Machine-learning estimates, not calculations

According to ML-predicted HSE06, Mg at a Zr site paired with W on the Zr site in monoclinic ZrO2 has a complex binding energy with E_F at the conduction band's bottom of -0.25 eV.

According to surrogate HSE06, zinc on the magnesium site next to an oxygen vacancy in rock-salt MgO has a binding energy at E_F = mid-gap of 0.43 eV.

According to ML-HSE06, a complex of Hf on the Al site and substitutional Si on the N sublattice in wurtzite AlN has a E_B (neutral) of 3.34 eV.

At the ML-estimated r2SCAN level, vacancy-mediated Ag_N (V_N partner) in TiN [Fm-3m] (rock-salt) shows a hopping barrier for long-range diffusion of 3.46 eV.

At the ML-predicted r2SCAN level, Au on Si moving with a neighbouring V_Si in the -2 charge state in SiC (4H) shows an energy barrier for diffusion (excluding formation) of 3.48 eV.

According to estimated HSE06, Re on Hf's site next to W on Hf's site in monoclinic HfO2 (remark: shallow levels aren't counted) has a ε(0/-1) − E_V of 4.64 eV.

At the ML-predicted HSE06 level, Sc occupying one Ti site immediately neighbouring interstitial Fe in anatase TiO2 shows a neutral binding energy of 3.01 eV.

At the surrogate HSE06 level, the F_Si-Pd_Si complex in SiGe, ordered as zinc blende (the real alloy is random) shows a binding energy (positive if they attract) (F_Si(-1) + Pd_Si(-1) → F_Si–Pd_Si(-2)) of 0.66 eV.

At the ML-predicted HSE06 level, a complex of a Sc_Si substitution and a Mn interstitial in silicon (remark: shallow levels aren't counted) shows an energy of the +1/0 transition below the conduction band bottom of 0.3 eV.

According to ML-predicted HSE06, the first-neighbour pair formed by Be occupying one Zr site and the Ga_Zr substitutional defect in HfZrO4 [Pc] (an ordered alloy) has a fixed-charge binding energy (q = 0) of 1.18 eV.

According to ML-estimated r2SCAN, the interstitial Ru atom, q = +1 in GaSb [F-43m] (zinc-blende) has a migration enthalpy of 0.6 eV.

At the ML-predicted HSE06 level, a vacancy of As next to a vacancy of As in zinc-blende AlAs [F-43m] shows a binding energy (positive if they attract) (between neutral defects) of 1.3 eV.

According to ML-HSE06, Sc on C's site next to interstitial Fe in diamond has a pair binding energy for a Fermi level at the conduction band's bottom of 1 eV.

According to ML-HSE06, H at an interstitial site and the Mo-on-Zn substitution side by side in wurtzite ZnO has a binding energy of the pair in charge state +2 of -0.46 eV.

At the ML-predicted HSE06 level, the S_O-Si_Al complex in α-Al2O3 shows an energy gain upon S_O(+2) + Si_Al(+1) → S_O–Si_Al(+3) of -0.6 eV.

According to ML-predicted HSE06, the Sn_Ga substitutional defect and interstitial Li side by side in β-Ga2O3 [C2/m] has a binding energy (attraction positive) for Sn_Ga(+1) + Li_i(+1) + 2 e⁻ → Sn_Ga–Li_i(0) of -0.27 eV.

At the ML-HSE06 level, a complex of P in place of one Si atom and interstitial Na in α-quartz SiO2 shows a reaction energy gain for P_Si(-1) + Na_i(-1) → P_Si–Na_i(-2) of 0.53 eV.

At the ML-HSE06 level, the 1NN complex of Cd substituting for Ga with Na at a site normally held by Ga in zinc-blende GaAs shows a pair binding energy at total charge -1 of 0.16 eV.

According to ML-predicted HSE06, the As_O–V_O complex with charge +1 in hafnon, HfSiO4 has a migration barrier of 2.99 eV.

According to estimated HSE06, substitutional P on the Ga sublattice paired with a Ga atom at an interstitial site in wurtzite GaN has a binding energy associated with P_Ga(0) + Ga_i(+1) → P_Ga–Ga_i(+1) of 2.29 eV.

At the ML-predicted HSE06 level, one Cu atom in place of a host In atom with the In vacancy as its nearest neighbour in c-In2O3 shows a binding energy of the complex formed via Cu_In(-2) + v_In(0) → Cu_In–v_In(-2) of 0.73 eV.

According to ML-predicted HSE06, In on the La sublattice in the first coordination shell of the O_i defect in A-type La2O3 has a binding energy (positive if they attract) (between neutral defects) of 0.14 eV.

According to estimated HSE06, the 1NN complex of substitutional Zn on the Cd site with the Si_Te substitutional defect in zinc-blende CdTe (remark: shallow levels aren't counted) has a E_C − ε(0/-2) of 0.69 eV.

According to ML-HSE06, B occupying one Mo site paired with the H_i defect at nearest-neighbour distance in bulk 2H-MoS2 (remark: shallow levels aren't counted) has a ε(-1/-2) referenced to the valence band edge of 0.79 eV.